| Formula | Symmetry | Method | Lightness (L*) |
|---|---|---|---|
| Ta₈NbCrRe₂ | Cmm2 | ML-DFT-r2SCAN | 79.5 |
| Sn₃Mg₇In₂ | R3̄m | ML-DFT-r2SCAN | 88.1 |